Machine-learning estimates, not calculations

ML-estimated r2SCAN+rVV10 gives Fd-3m LaRu2(100) on P63/mmc Ta2GaC(0001) an interfacial work of separation of 4.37 J/m^2.
ML-estimated r2SCAN+rVV10 predicts that the MoB(112)–Na(110) interface (remark: this method has passed no lab check, and failed one on pairs that react) has an interfacial work of separation of 1.47 J/m^2.
ML-estimated r2SCAN+rVV10 predicts that hcp Er(0001)/hexagonal Hf2S(0001) has an interfacial work of separation of 3.42 J/m^2.
ML-estimated r2SCAN+rVV10 gives cubic SrTiO3(110)/fluorite-type HgF2(110) an interfacial work of separation of 2.24 J/m^2.
ML-estimated r2SCAN+rVV10 gives orthorhombic PdGe(011)/hexagonal Sr(0001) an interfacial work of separation of 2.16 J/m^2.
ML-estimated r2SCAN+rVV10 predicts that tetragonal WSi2(110)/tetragonal Mn3Ga(001) has an interfacial work of separation of 3.75 J/m^2.
ML-estimated r2SCAN+rVV10 gives Fm-3m CaS(100) on P-3m1 La2O2Se(01-11) an interfacial work of separation of 0.97 J/m^2.
ML-estimated r2SCAN+rVV10 predicts that orthorhombic PtSi(101)/hexagonal Mg(0001) has an interfacial work of separation of 2.49 J/m^2.
ML-estimated r2SCAN+rVV10 gives cubic ScSe(100)/hexagonal V2AlC(0001) an interfacial work of separation of 2.47 J/m^2.
ML-estimated r2SCAN+rVV10 predicts that hexagonal Ti(0001)/TiO2(110) (P4_2/mnm) (remark: this method failed a lab check: work of separation) has an interfacial work of separation of 3.79 J/m^2.
ML-estimated r2SCAN+rVV10 predicts that P63/mmc VP(10-10) on I-42d CuInTe2(001) (remark: this method failed a lab check: work of separation) has an interfacial work of separation of 1.59 J/m^2.
ML-estimated r2SCAN+rVV10 predicts that fcc Rh(110)/tetragonal WB(001) has an interfacial work of separation of 4.76 J/m^2.
ML-estimated r2SCAN+rVV10 predicts that I4/mcm CoSn2(110) on Cmcm TlI(010) (remark: this method failed a lab check: work of separation) has an interfacial work of separation of 0.46 J/m^2.
ML-estimated r2SCAN+rVV10 predicts that fluorite-type PtIn2(111)/cubic Li3Sb(111) (remark: this method failed a lab check: work of separation) has an interfacial work of separation of 1.34 J/m^2.
ML-estimated r2SCAN+rVV10 gives Pnnm CaCl2(110) on P42/mnm MgF2(100) an interfacial work of separation of 0.63 J/m^2.
ML-estimated r2SCAN+rVV10 gives tetragonal Ta2Si(112)/monoclinic TiS3(001) (remark: this method failed a lab check: work of separation) an interfacial work of separation of 3.34 J/m^2.
ML-estimated r2SCAN+rVV10 predicts that β-Mo2N(001)/monoclinic TiO(201) has an interfacial work of separation of 2.94 J/m^2.
ML-estimated r2SCAN+rVV10 predicts that MoSi2-type TaNi2(110)/L12 VRh3(110) has an interfacial work of separation of 5.1 J/m^2.
ML-estimated r2SCAN+rVV10 gives half-Heusler LiAlSi(110)/pyrochlore Gd2Sn2O7(110) an interfacial work of separation of 1.29 J/m^2.
ML-estimated r2SCAN+rVV10 predicts that hexagonal LaGa2(0001)/fcc Pt(111) has an interfacial work of separation of 4.2 J/m^2.
ML-estimated r2SCAN+rVV10 gives monoclinic Nb2Se(001)/cubic K2PtCl6(100) (remark: this method failed a lab check: work of separation) an interfacial work of separation of 0.5 J/m^2.
ML-estimated r2SCAN+rVV10 gives the LaGaO3(010)–Ir(111) interface (remark: this method failed a lab check: a work of adhesion's change between two substrates) an interfacial work of separation of 2.21 J/m^2.
ML-estimated r2SCAN+rVV10 predicts that Ni(111) on OsO2(110) (rutile structure) (remark: this method has passed no lab check, and failed one on pairs that react) has an interfacial work of separation of 2.48 J/m^2.
ML-estimated r2SCAN+rVV10 gives hexagonal LaGa2(10-12)/L12 CuAu3(100) an interfacial work of separation of 2.8 J/m^2.